ML estimates

Q: What does ML-DFT-r2SCAN give for CaLa₂Ag₆ (P6/mmm)?
A: The incompressibility K is 51 GPa.